ML-HSE06 + spin-orbit coupling gives the GaAs/Ge₀.₈₄₃₇₅Si₀.₁₅₆₂₅ interface, pseudomorphic on GaAs(001) (remark: this method failed a lab check) a conduction band discontinuity ΔEc (positive if higher in the second layer) of 0.03 eV.

ML-HSE06 + spin-orbit coupling predicts that the In₀.₂₅Ga₀.₇₅As₀.₄₃₇₅P₀.₅₆₂₅/ZnSe interface, pseudomorphic on In₀.₆₈₇₅Ga₀.₃₁₂₅P(001) (remark: this method failed a lab check) has a conduction band discontinuity ΔEc (positive if higher in the second layer) of 0.14 eV.

ML-HSE06 + spin-orbit coupling gives the GaAs/Ga₀.₃₁₂₅Al₀.₆₈₇₅As interface, pseudomorphic on GaP₀.₉₃₇₅Sb₀.₀₆₂₅(110) (remark: this method failed a lab check) a conduction band discontinuity ΔEc (positive if higher in the second layer) of -0.23 eV.

ML-HSE06 + spin-orbit coupling gives the In₀.₃₁₂₅Al₀.₆₈₇₅As₀.₅Sb₀.₅/In₀.₉₃₇₅Al₀.₀₆₂₅As₀.₆₂₅P₀.₃₇₅ interface, pseudomorphic on InP(110) (remark: this method failed a lab check) a conduction band discontinuity ΔEc (positive if higher in the second layer) of -0.74 eV.

ML-HSE06 + spin-orbit coupling gives the Sn₀.₁₂₅Ge₀.₈₇₅/Al₀.₆₈₇₅In₀.₃₁₂₅P interface, pseudomorphic on Si₀.₅Ge₀.₅(001) (remark: this method failed a lab check) a conduction band discontinuity ΔEc (positive if higher in the second layer) of -0.03 eV.

ML-HSE06 + spin-orbit coupling gives Al0.875Ga0.125P0.75Sb0.25/In0.375Ga0.625As0.75Sb0.25 on GaAs(110) (remark: this method failed a lab check) a conduction band discontinuity ΔEc (positive if higher in the second layer) of -0.14 eV.

ML-HSE06 + spin-orbit coupling predicts that the Al₀.₃₇₅In₀.₆₂₅Sb/In₀.₂₅Ga₀.₇₅As₀.₂₅Sb₀.₇₅ interface, pseudomorphic on InP(110) (remark: this method failed a lab check) has a conduction band discontinuity ΔEc (positive if higher in the second layer) of -0.04 eV.

ML-HSE06 + spin-orbit coupling predicts that the Sn₀.₁₂₅Ge₀.₈₇₅/Si₀.₂₁₈₇₅Ge₀.₆₈₇₅Sn₀.₀₉₃₇₅ interface, pseudomorphic on Si(001) (remark: this method failed a lab check) has a conduction band discontinuity ΔEc (positive if higher in the second layer) of -0.04 eV.